Machine-learning estimates, not calculations

[ML-predicted HSE06] diamond cubic Si [Fd-3m], Pd_Si-F_i pair: binding energy of the pair in charge state 0 = 1.05 eV
[ML-HSE06] α-Al2O3, C on Al's site next to Li on Al's site: complex binding energy for total charge 0 = 1.65 eV
[ML-estimated HSE06] hexagonal La2O3, interstitial Cr in the first coordination shell of As at a site normally held by La: binding energy of the neutral pair = 1.59 eV
[ML-HSE06] wurtzite GaN [P63mc], substitutional O on the N site directly beside an extra Li atom between lattice sites: defect-pair binding energy for O_N(+1) + Li_i(+1) + 2 e⁻ → O_N–Li_i(0) = -0.33 eV